Estimates, from a fitted model

Columns: ML-estimated volume per atom [Å³]; ML-estimated thermal conductivity [W/(m K)]
LaGeNO2 [P6_3/mcm] is 15.21 4.1
P4H6C3I6 is 23.3 1.8
AgGeInS4 is 23.4 0.9
Sr2CN2F2 is 16.67 2.9
K3Mg2As5Se16 is 27.7 0.8
Mn3Cu0.74Sn0.26N0.86 (manganese copper tin nitride) is 12.24 6.5
CrIr2Te4 is 22.5 3.7
BaSr2MgSi3O10 is 13.95 1.6